HfO₂ with a Fe₃Pt metal gate
functional: ML-DFT-r2SCAN
remark: a learned potential made the glass
W_sep (unrelaxed): 2.02 J m⁻²

HfO₂ with a Ta₃Tc metal gate
functional: ML-DFT-r2SCAN
remark: a learned potential made the glass
W_sep (unrelaxed): 3.28 J m⁻²

ZrO₂ with a NiAu metal gate
functional: ML-DFT-r2SCAN
remark: a learned potential made the glass
W_sep (unrelaxed): 1.01 J m⁻²

Al₂O₃ with a Mo₃Ni metal gate
functional: ML-DFT-r2SCAN
remark: a learned potential made the glass
W_sep (unrelaxed): 2.10 J m⁻²

HfO₂ with a Ta₃Mg metal gate
functional: ML-DFT-r2SCAN
remark: a learned potential made the glass
W_sep (unrelaxed): 2.36 J m⁻²

HfSiO₄ with a Sb₃Ta metal gate
functional: ML-DFT-r2SCAN
remark: a learned potential made the glass
W_sep (unrelaxed): 0.16 J m⁻²

HfO₂ with a crystalline Pt₃Mg metal gate
functional: ML-DFT-r2SCAN
remark: a learned potential made the glass
W_sep (unrelaxed): 2.30 J m⁻²

largely disordered Mn on amorphous ZrO2 with 4.5 O/nm² between them
functional: ML-DFT-r2SCAN
remark: a learned potential made the glass
W_sep (unrelaxed): 3.00 J m⁻²